Approximate values: calculated results with some random noise added.

The short answer is that the approximate r²SCAN binding energy (positive if they attract) (Hf_Si(0) + N_O(-1) → Hf_Si–N_O(-1)) for the N_O-Hf_Si complex in quartz (SiO2) (P3221) is -0.21 eV.
The binding energy (positive if they attract) (N_O(+5) + Sb_Sn(+1) → N_O–Sb_Sn(+6)) that approximate HSE06 assigns to the Sb_Sn-N_O complex in rutile SnO2 (P42/mnm) (remark: N_O–Sb_Sn(+6) may not be converged; the host may rearrange around N_O–Sb_Sn(+6); N_O(+5) can rearrange into a lower defect; N_O(+5) may not be converged; the host may rearrange around N_O(+5)) is -0.84 eV.
Note on the V_N-V_Al complex in AlN (remark: v_Al can rearrange into a lower defect): binding energy (positive if they attract) (v_Al(0) + v_N(+1) → v_Al–v_N(+1)) with approximate PBE0 is about 2.60 eV.
If you need the binding energy (positive if they attract) (Cl_O(+1) + F_i(+1) → Cl_O–F_i(+2)) for the F_i-Cl_O complex in monoclinic ZrO2 (P21/c) (remark: F_i(+1) can rearrange into a lower defect; F_i can rearrange into a lower defect), approximate PBE0 gives 1.90 eV.
For La on Hf's site next to S on O's site in monoclinic HfO2 (P21/c) (remark: the host may rearrange around La_Hf–S_O(+7); La_Hf–S_O(+7) may not be converged; the host may rearrange around La_Hf(+1); the host may rearrange around S_O(+6); S_O(+6) may not be converged; a level of La_Hf–S_O may be missing), approximate HSE06 gives the binding energy (positive if they attract) (La_Hf(+1) + S_O(+6) → La_Hf–S_O(+7)) as 1.4 eV.
Checked the approximate HSE06 binding energy (positive if they attract) (Fermi level at the valence band's top) for the Zn_Si-Te_Si complex in Si and got 1.57 eV.
Approximate HSE06 puts the binding energy (positive if they attract) (Fermi level at mid-gap) for Se on P's site next to Zn on In's site in zinc-blende InP (F-43m) at about 0.57 eV.
Based on approximate PBE0, the binding energy (positive if they attract) (C_Si(0) + Li_i(+1) → C_Si–Li_i(+1)) for C on Si's site next to interstitial Li in α-quartz SiO2 (P3221) (remark: C_Si–Li_i can rearrange into a lower defect) is estimated at about 0.1 eV.
We consider the W_In-Ga_In complex in c-In2O3, for which the approximate HSE06 binding energy (positive if they attract) (Fermi level at the host's own trapped hole's level) is -0.11 eV.
Turning to the B_Si-B_Si complex in beta-Si3N4 (P63/m), the approximate HSE06 binding energy (positive if they attract) (B_Si(-1) + B_Si(-1) → B_Si–B_Si(-2)) amounts to -0.4 eV.
For the binding energy (positive if they attract) (Mg_Al(-1) + v_O(+1) → Mg_Al–v_O(0)) for Mg on Al's site next to a vacancy of O in alpha-Al2O3 (R-3c), the approximate PBE0 value is about 1.0 eV.
Applied to the Zr_Y-F_O complex in cubic Y2O3 (Ia-3), approximate r²SCAN gives the binding energy (positive if they attract) (F_O(-1) + Zr_Y(-1) → F_O–Zr_Y(-2)) as about 0.4 eV.
